- NbV2Al in P4/mmm: ML-DFT (r2SCAN) real relative permittivity (n² − k²) at 633 nm 8.6
- Pd2BiSe3 in No. 164: ML-DFT (r2SCAN) real relative permittivity (n² − k²) at 633 nm -5.5
- SrBi3Se4 in No. 65: ML-r2SCAN+rVV10 real relative permittivity (n² − k²) at 633 nm 6.8
- Th7Rh3 in No. 186: ML-DFT (r2SCAN) real relative permittivity (n² − k²) at 633 nm -16.6